Surrogate-model predictions

Q: What does surrogate r2SCAN+rVV10 give for Pm-3m KTaO3(100) on Fm-3m CaO(100)?
A: The ideal work of separation is 0.4 J m-2.

Q: What does surrogate r2SCAN+rVV10 give for IrO2(100) [P4_2/mnm]/HgCdTe2(100) [P-4m2] [zincblende (110)] (remark: this method failed a lab check: work of separation)?
A: The ideal work of separation is 1.3 J m-2.

Q: What does surrogate r2SCAN+rVV10 give for Gd2Sn2O7(110) [Fd-3m]/Y3TaO7(100) [C222_1]?
A: The ideal work of separation is 1.3 J m-2.

Q: What does surrogate r2SCAN+rVV10 give for ZnSe(110) [F-43m]/ZnSiAs2(101) [I-42d]?
A: The ideal work of separation is 0.6 J m-2.

Q: What does surrogate r2SCAN+rVV10 give for KInTe2(110) [I4/mcm]/CdCN2(11-20) [R-3m]?
A: The ideal work of separation is 0.8 J m-2.

Task: estimate the surrogate r2SCAN+rVV10 result for LiGa(110) [Fd-3m]/Ni2Si(001) [Pnma].
Answer: ideal work of separation 2.6 J m-2

Task: estimate the surrogate r2SCAN+rVV10 result for ZrRu(100) [Pm-3m]/CaMg2N2(10-11) [P-3m1] (remark: this method failed a lab check: work of separation).
Answer: ideal work of separation 2 J m-2

Q: What does surrogate r2SCAN+rVV10 give for Pt(100) [Fm-3m]/Co2FeSi(110) [Fm-3m]?
A: The ideal work of separation is 4.8 J m-2.

Q: What does surrogate r2SCAN+rVV10 give for WC(10-10) [P-6m2]/Ca2AsI(0001) [R-3m] (remark: this method failed a lab check: work of separation)?
A: The ideal work of separation is 0.4 J m-2.

Q: What does surrogate r2SCAN+rVV10 give for P-3m1 Ta2C(0001) on Cmce CoGe2(110)?
A: The ideal work of separation is 4.8 J m-2.

Q: What does surrogate r2SCAN+rVV10 give for Fdd2 Y3Ge5(010) on P42/mnm MoO2(100)?
A: The ideal work of separation is 1.8 J m-2.

Q: What does surrogate r2SCAN+rVV10 give for SrPd2(100) [Fd-3m]/Xe(110) [Fm-3m] (remark: this method failed a lab check: work of separation)?
A: The ideal work of separation is 0.3 J m-2.